Approximate values from a learned model for real and hypothetical materials (not calculations).

P63/mmc Ti2InN(0001) on Cmcm InVO4(001) | ML-r2SCAN+rVV10 (remark: this method failed a lab check) | work of interfacial separation: 3.54 J/m2
P63/mmc BaAgSb(10-10) on I4/mmm Ba2HfS4(001) | ML-r2SCAN+rVV10 (remark: this method failed a lab check) | work of interfacial separation: 0.51 J/m2
R-3c AlF3(10-11) on Fm-3m CeO2(111) | ML-r2SCAN+rVV10 (remark: this method failed a lab check) | work of interfacial separation: 1.26 J/m2
Pm-3n Mo3Si(111) on P21/c Bi2O3(10-1) | ML-r2SCAN+rVV10 (remark: this method failed a lab check) | work of interfacial separation: 2.64 J/m2